## film of triiron silicide on zinc telluride (001)
ML-DFT (r2SCAN) results
energy per unit interface area: 2.18 J m-2

## YZn3 on Si(001)
ML-DFT (r2SCAN) results
energy per unit interface area: 0.57 J m-2

## film of Ir2Si on indium phosphide (110)
ML-DFT (r2SCAN) results
energy per unit interface area: 0.81 J m-2

## film of Hf5Sn3 on gallium arsenide (100)
ML-DFT (r2SCAN) results
energy per unit interface area: 0.00 J m-2

## film of Pt3Zn on indium arsenide (100)
ML-DFT (r2SCAN) results
energy per unit interface area: 0.44 J m-2

## TiN on GaN(10-10)
ML-DFT (r2SCAN) results
energy per unit interface area: 1.69 J m-2

## film of platinum dibismuthide on zinc telluride (001)
ML-DFT (r2SCAN) results
energy per unit interface area: 0.70 J m-2

## film of osmium on cadmium selenide (0001)
ML-DFT (r2SCAN) results
energy per unit interface area: 1.94 J m-2

## film of YZn on β-Ga2O3(100)
ML-DFT (r2SCAN) results
energy per unit interface area: -4.57 J m-2

## LaRh2 on Cd2SeTe(001)
ML-DFT (r2SCAN) results
energy per unit interface area: -0.43 J m-2

## film of nickel monosilicide on aluminum nitride (10-10)
ML-DFT (r2SCAN) results
energy per unit interface area: 2.19 J m-2

## film of yttrium monosulfide on N-terminated diamond(100)
ML-DFT (r2SCAN) results
energy per unit interface area: 1.84 J m-2